ML estimates for known or invented materials (not calculations).

We ran ML-r2SCAN+rVV10 shifted to the HSE06 gap on Ba3SiSe5 (space group Pnma) and found that its optical absorption coefficient for vertical transitions at a wavelength of 589 nm is 0.0 per μm.

We ran ML-r2SCAN+rVV10 shifted to the HSE06 gap on monoclinic In2PaI4Cl2 (space group C2/m) and found that its optical absorption coefficient for vertical transitions at a wavelength of 589 nm is 0.0 per μm.

We ran ML-r2SCAN shifted to the HSE06 gap on monoclinic La6Ga2GeTeO17 (space group C2) and found that its optical absorption coefficient for vertical transitions at a wavelength of 589 nm is 0.0 per μm.

We ran ML-r2SCAN shifted to the HSE06 gap on triclinic K6Pu2Al3FeO12 (space group P-1) and found that its optical absorption coefficient for vertical transitions at a wavelength of 589 nm is 0.1 per μm.

We ran ML-r2SCAN shifted to the HSE06 gap on tetragonal Tl2PbTa2O7 (space group I4/mmm) and found that its optical absorption coefficient for vertical transitions at a wavelength of 589 nm is 0.0 per μm.

We ran ML-r2SCAN shifted to the HSE06 gap on orthorhombic Rb2Ni3US6 (space group Fmmm) and found that its optical absorption coefficient for vertical transitions at a wavelength of 589 nm is 0.3 per μm.

We ran ML-r2SCAN+rVV10 shifted to the HSE06 gap on monoclinic Zn2GeSe2S2 (space group P2_1/m) and found that its optical absorption coefficient for vertical transitions at a wavelength of 589 nm is 0.0 per μm.

We ran ML-r2SCAN shifted to the HSE06 gap on monoclinic CaZrGeO5 (space group C2/c) and found that its optical absorption coefficient for vertical transitions at a wavelength of 589 nm is 0.0 per μm.

We ran ML-r2SCAN shifted to the HSE06 gap on rhombohedral GaZrNbO6 (space group R3) and found that its optical absorption coefficient for vertical transitions at a wavelength of 589 nm is 0.0 per μm.

When NaCaAs (space group P4/nmm) is calculated with ML-r2SCAN+rVV10 shifted to the HSE06 gap, the optical absorption coefficient for vertical transitions at a wavelength of 589 nm is 0.9 per μm.

We ran ML-r2SCAN shifted to the HSE06 gap on monoclinic K6Pu2MgB6Te12O4 (space group C2/m) and found that its optical absorption coefficient for vertical transitions at a wavelength of 589 nm is 0.2 per μm.

When trigonal LiTlPbCl6 (space group P-31c) is calculated with ML-r2SCAN+rVV10 shifted to the HSE06 gap, the optical absorption coefficient for vertical transitions at a wavelength of 589 nm is 0.0 per μm.

We ran ML-r2SCAN+rVV10 shifted to the HSE06 gap on triclinic C16H15CdFI2O2S (space group P-1) and found that its optical absorption coefficient for vertical transitions at a wavelength of 589 nm is 0.0 per μm.

We ran ML-r2SCAN+rVV10 shifted to the HSE06 gap on orthorhombic Si4H8BrNO2 (space group P2_12_12_1) and found that its optical absorption coefficient for vertical transitions at a wavelength of 589 nm is 0.0 per μm.

We ran ML-r2SCAN shifted to the HSE06 gap on orthorhombic Hg2YCu2AlO7 (space group Ima2) and found that its optical absorption coefficient for vertical transitions at a wavelength of 589 nm is 0.0 per μm.

We ran ML-r2SCAN shifted to the HSE06 gap on trigonal Zr2N2Se (space group P-3m1) and found that its optical absorption coefficient for vertical transitions at a wavelength of 589 nm is 0.1 per μm.

We ran ML-r2SCAN shifted to the HSE06 gap on orthorhombic lanthanum orthotellurate (space group P2_12_12_1) and found that its optical absorption coefficient for vertical transitions at a wavelength of 589 nm is 0.0 per μm.

We ran ML-r2SCAN+rVV10 shifted to the HSE06 gap on monoclinic Rb2CeCu2Te4 (space group C2/m) and found that its optical absorption coefficient for vertical transitions at a wavelength of 589 nm is 22.5 per μm.

When trigonal CsTl2CdCl5 (space group P31m) is calculated with ML-r2SCAN+rVV10 shifted to the HSE06 gap, the optical absorption coefficient for vertical transitions at a wavelength of 589 nm is 0.0 per μm.

When orthorhombic rubidium metazirconate (space group Cmc2_1) is calculated with ML-r2SCAN shifted to the HSE06 gap, the optical absorption coefficient for vertical transitions at a wavelength of 589 nm is 0.0 per μm.

We ran ML-r2SCAN+U shifted to the HSE06 gap on monoclinic BaCrF5 (space group C2/c) and found that its optical absorption coefficient for vertical transitions at a wavelength of 589 nm is 0.0 per μm.

We ran ML-r2SCAN+U+rVV10 shifted to the HSE06 gap on Cs2CdMnBr6 (space group R-3m) and found that its optical absorption coefficient for vertical transitions at a wavelength of 589 nm is 0.0 per μm.

We ran ML-r2SCAN+rVV10 shifted to the HSE06 gap on monoclinic FrKSnS3 (space group C2/m) and found that its optical absorption coefficient for vertical transitions at a wavelength of 589 nm is 0.0 per μm.

We ran ML-r2SCAN+U shifted to the HSE06 gap on Ti2Si2O7 (space group C2/m) and found that its optical absorption coefficient for vertical transitions at a wavelength of 589 nm is 0.0 per μm.